C1 Hf4 N3(01$\bar{1}$1) surface (P3m1)
functional: ML-r2SCAN
electron work function: 2.99 eV

YAg on Ge(111)
functional: ML-r2SCAN
interfacial energy per unit area (γ$_{int}$): -1.01 J/m2

1L PtTe$_{2}$ contacted by Pd(110)
functional: ML-r²SCAN+rVV10 with HSE06 band edges
remark: this method failed a lab check
n-type barrier height: 1.04 eV

Ga$_{2}$O$_{3}$/InAs stack
functional: ML-r²SCAN with hybrid band edges
remark: a learned potential made the glass; this method failed a lab check
conduction band offset (Ga$_{2}$O$_{3}$ minus InAs): 1.23 eV

amorphous Ge$_{40}$Se$_{49}$Nb$_{11}$
functional: ML-r2SCAN
remark: a learned potential made the glass
zero-frequency dielectric constant: 19.0

O7 Sc2 Si2 (C2/m)
functional: ML-HSE06 with spin-orbit coupling where it matters, over all directions
electron band mass: 1.90 m0

amorphous 57.1SiO$_{2}$-24.3La$_{2}$O$_{3}$-18.6B$_{2}$O$_{3}$ (mol%)
functional: ML-r²SCAN+rVV10
remark: a learned potential made the glass
density: 3.98 g/cm3

Ca1 Co2 Si4 Y1 (Amm2)
functional: ML-r2SCAN
bulk modulus B$_{0}$: 116 GPa

DyAl2PBr6 (P-1)
functional: ML-r²SCAN+rVV10
hole effective mass: 3.08 m0

B3 Zr1 (F$\bar{4}$3m)
functional: ML-r2SCAN
orientation-averaged linear expansion coefficient α(300 K): 5.3 ppm/°C

double-layer V$_{2}$GeTe$_{4}$
functional: ML-r²SCAN+rVV10
remark: this method failed a lab check
work of separation: 0.321 J/m2

S1 Se2 Sr1 Tl4 (I4/mcm)
functional: ML-r²SCAN+rVV10
shear modulus G: 18.0 GPa

Ca$_{3}$Au/ZrO$_{2}$ gate stack, interfacial oxygen 7 nm⁻²
functional: ML-r2SCAN
remark: a learned potential made the glass
unrelaxed work of separation: 3.26 J/m2

Ba1 Sc2 Te4 (P2$_{1}$2$_{1}$2$_{1}$), temperature: 300
functional: ML-r²SCAN+rVV10
isotope-pure κ$_{ph}$ at T = 300 K, averaged over directions (BTE, r2SCAN): 1.27 W/m·K

At1 H12 Rb3 Si12 (R$\bar{3}$m)
functional: ML-r2SCAN
electron band mass: 0.47 m0

I4/mcm Ta5Ge3(110) on F-43m YNiSb(100)
functional: ML-r²SCAN+rVV10 with HSE06 band edges
remark: this method failed a lab check
n-type barrier height: 0.21 eV